Properties predicted by machine learning:

[ML-r2SCAN meta-GGA] NbCu3Co4O12 [Im-3]: elastic modulus (E) = 344 GPa
[ML-r2SCAN meta-GGA] Bi3BC3 [Cmcm]: (ρλ)_max (worst transport axis) = 169 ×10⁻¹⁶ Ω m²